At the ML-r²SCAN level, the Mg2TiO4(010) surface (space group #62) (from the bulk band edges) shows an ionization potential (IP) of 7.27 eV.

According to ML-HSE, the BTaO4(011) surface (space group #52) (from the bulk band edges) has an ionization potential (IP) of 8.57 eV.

At the ML-r²SCAN+rVV10 level, the K16As7PBr40(100) surface (space group #60) (from the bulk band edges) shows an ionization potential (IP) of 5.90 eV.

According to ML-HSE, the BaSrTiS4(010) surface (space group #11) (from the bulk band edges) has an ionization potential (IP) of 6.64 eV.

At the ML-HSE level, the Sr2RhH7(010) surface (space group #15) (from the bulk band edges) shows an ionization potential (IP) of 5.43 eV.

According to ML-r²SCAN, the (01-18) surface of CsPaN2 (space group R-3m) (from the bulk band edges) has an ionization potential (IP) of 2.33 eV.

At the ML-r²SCAN+rVV10 level, the AgGa3Te5(110) surface (space group #198) (from the bulk band edges) shows an ionization potential (IP) of 5.32 eV.

At the ML-r²SCAN level, the (103) surface of PbLa2Al2O7 (space group I4/mmm) (from the bulk band edges) shows an ionization potential (IP) of 5.25 eV.

At the ML-r²SCAN level, the BeGeNP(011) surface (space group #24) (from the bulk band edges) shows an ionization potential (IP) of 5.43 eV.

According to ML-HSE, the FrP2IO8(001) surface (space group #12) (from the bulk band edges) has an ionization potential (IP) of 5.72 eV.

According to ML-HSE, the (110) surface of Ca2CuTeO6 (space group I4/m) (from the bulk band edges) has an ionization potential (IP) of 5.72 eV.

At the ML-HSE level, the Mg4Bi2O(112) surface (space group #139) (from the bulk band edges) shows an ionization potential (IP) of 4.42 eV.